Machine-learning estimates, not calculations

Compound	Theory	Work of interfacial separation [J/m^2]
InBi(001) covered by SrTl(110)	surrogate r²SCAN+rVV10	0.91